Surrogate-model predictions

Crystal; Symmetry; Case; Method; Remark; Result
monoclinic HfO2; -; (Sc_Hf + K_i) complex; estimated hybrid DFT (HSE06); -; pair binding energy for neutral pair from neutral constituents (positive = bound) 5.56 eV
zinc-blende BN; -; (Sc_B + Cu_i) complex; estimated hybrid DFT (HSE06); shallow levels aren't counted; trap level Et − Ev (+/0) 4.62 eV
SiC; F-43m; H migration by the vacancy mechanism, 3C, on C's site, paired with a vacancy of C, charge +1; surrogate DFT (r2SCAN); -; migration barrier 2.87 eV
fluorite CeO2; -; (C_O + Sn_Ce) complex; surrogate hybrid DFT (HSE06); shallow levels aren't counted; trap level Et − Ev (6+/4+) 1.63 eV
HfZrO4; Pc, No. 7; (Y_Hf + Cu_i) complex, long-range-ordered alloy; ML-estimated hybrid DFT (HSE06); -; pair binding energy for neutral pair from neutral constituents (positive = bound) 4.65 eV
sapphire (Al2O3); -; (In_Al + Cu_i) complex; estimated hybrid DFT (HSE06); -; pair binding energy for Fermi level at the valence band maximum (positive = bound) -0.12 eV
InGaZnO4; P2/m, No. 10; (As_O + O_i) complex, long-range-ordered alloy; ML-hybrid DFT (HSE06); shallow levels aren't counted; trap level Et − Ev (3+/+) 1.54 eV
diamond-cubic Ge; Fd-3m; F on Ge's site next to N on Ge's site; estimated hybrid DFT (HSE06); shallow levels aren't counted; trap level Et − Ev (+/0) 0.53 eV
ZnO; -; diffusion of O-site Si via O vacancies, net charge 0; ML-predicted DFT (r2SCAN); -; migration barrier 2.2 eV
InP; -; (N_P + Mn_i) complex; ML-estimated hybrid DFT (HSE06); shallow levels aren't counted; trap level Et − Ev (2+/+) 0.39 eV
β-Ga2O3; C2/m, No. 12; (Nb_Ga + Zr_Ga) complex; estimated hybrid DFT (HSE06); -; pair binding energy for (Nb_Ga–Zr_Ga)••• formed from Nb_Ga•• + Zr_Ga• (positive = bound) -0.58 eV
β-Si3N4; -; (Be_Si + P_Si) complex; estimated hybrid DFT (HSE06); shallow levels aren't counted; trap level Et − Ev (+/0) 0.06 eV